Estimates from a network trained on simulations for materials that may not exist:

We ran ML-HSE06 on AlCr3In9Bi3O24 (P21) and found that its predicted minimum direct energy gap is 3.07 eV.